Machine-learning estimates, not calculations

ML-estimated DFT-HSE06 run on baddeleyite-type HfO2, Mn–vacancy complex (Mn_i–V_O) (remark: shallow levels aren't counted) finished: (2-/3-) triple acceptor level above the valence band = 5.59 eV